Sc4C3 (I-43d, No. 220); ML-r²SCAN; largest shear thickness coupling k2 6.3 %